Predictions of a model fitted to DFT (not first-principles results)

Calculations on glassy Ga₀.₃₁Si₀.₀₄B₀.₂₁Te₀.₄₄ with ML-r2SCAN+rVV10 (remark: a learned potential made the glass) yield an energy of formation of -0.11 eV per atom.
With ML-r2SCAN+rVV10, we obtain for amorphous As37Se59S4 (remark: a learned potential made the glass) an energy of formation of -0.02 eV per atom.
Calculations on melt-quenched amorphous Co₀.₄₆Zr₀.₄₄W₀.₁ with ML-r²SCAN (remark: a learned potential made the glass) yield an energy of formation of 0.00 eV per atom.
Calculations on amorphous Al74Si18Ti8 oxide with ML-r2SCAN+rVV10 (remark: a learned potential made the glass) yield an energy of formation of -3.17 eV per atom.
Calculations on glassy Sb₀.₅₁Te₀.₂₉Se₀.₂ with ML-r2SCAN+rVV10 (remark: a learned potential made the glass) yield an energy of formation of -0.02 eV per atom.
With ML-r2SCAN+rVV10, we obtain for glassy Al₀.₁₃N₀.₁₅H₀.₇₂ (2.175 g/cc) (remark: a learned potential made the glass) an energy of formation of -0.33 eV per atom.
With ML-r2SCAN+rVV10, we obtain for glassy Sn₀.₄₅In₀.₃₄Ga₀.₁₇Zn₀.₀₄O₁.₇₀₅ (remark: a learned potential made the glass) an energy of formation of -1.80 eV per atom.
Calculations on melt-quenched amorphous Co₀.₆₇Si₀.₀₈P₀.₂₅ with ML-r²SCAN (remark: a learned potential made the glass) yield an energy of formation of -0.22 eV per atom.
Calculations on glassy Si₀.₅₉Y₀.₁₇B₀.₁₃Al₀.₁₁O₁.₇₉₅ with ML-r2SCAN+rVV10 (remark: a learned potential made the glass) yield an energy of formation of -3.08 eV per atom.
With ML-r2SCAN+rVV10, we obtain for glassy Al₀.₇Hf₀.₁₇Si₀.₁₃O₁.₆₅ (remark: a learned potential made the glass) an energy of formation of -3.27 eV per atom.
Calculations on glassy Zn₀.₂₉Te₀.₄₂Se₀.₂₉ with ML-r2SCAN+rVV10 (remark: a learned potential made the glass) yield an energy of formation of -0.26 eV per atom.
With ML-r2SCAN+rVV10, we obtain for glassy In₀.₃₆Ga₀.₃₄Zn₀.₃O₁.₃₅ (remark: a learned potential made the glass) an energy of formation of -1.80 eV per atom.
With ML-r2SCAN+rVV10, we obtain for amorphous Al53Na22B19Ti6 oxide (remark: a learned potential made the glass) an energy of formation of -2.93 eV per atom.
With ML-r2SCAN+rVV10, we obtain for glassy Si–B–C (14 at.% Si, 41 at.% B and 45 at.% C, 2.629 g/cc) (remark: a learned potential made the glass) an energy of formation of 0.25 eV per atom.
Calculations on amorphous Sn39Se4S40Te17 with ML-r2SCAN+rVV10 (remark: a learned potential made the glass) yield an energy of formation of -0.26 eV per atom.
With ML-r2SCAN+rVV10, we obtain for glassy Ga₀.₁₉Ge₀.₂₁Se₀.₆ (remark: a learned potential made the glass) an energy of formation of -0.37 eV per atom.
Calculations on glassy Si–B–N (48 at.% Si, 41 at.% B and 11 at.% N, 2.024 g/cc) with ML-r2SCAN+rVV10 (remark: a learned potential made the glass) yield an energy of formation of 0.15 eV per atom.
Calculations on glassy PHfOxNy (P:Hf = 50:50, O:N = 93:7) with ML-r2SCAN+rVV10 (remark: a learned potential made the glass) yield an energy of formation of -2.96 eV per atom.
With ML-r2SCAN+rVV10, we obtain for glassy Zr₀.₅₁Te₀.₂₅Al₀.₂₄O₁.₈₈ (remark: a learned potential made the glass) an energy of formation of -2.89 eV per atom.
Calculations on glassy Ge₀.₅₄P₀.₁₆S₀.₃ with ML-r2SCAN+rVV10 (remark: a learned potential made the glass) yield an energy of formation of -0.02 eV per atom.
With ML-r2SCAN+rVV10, we obtain for glassy Bi₀.₅₅Al₀.₂₆Sr₀.₁₉O₁.₄₀₅ (remark: a learned potential made the glass) an energy of formation of -2.13 eV per atom.
Calculations on amorphous As24Te64Se12 with ML-r2SCAN+rVV10 (remark: a learned potential made the glass) yield an energy of formation of 0.10 eV per atom.
Calculations on melt-quenched amorphous Zr₀.₈₅Hf₀.₁₅ with ML-r²SCAN (remark: a learned potential made the glass) yield an energy of formation of 0.14 eV per atom.
Calculations on melt-quenched amorphous Fe₀.₆₉Ga₀.₁₃Si₀.₁₈ with ML-r²SCAN (remark: a learned potential made the glass) yield an energy of formation of -0.05 eV per atom.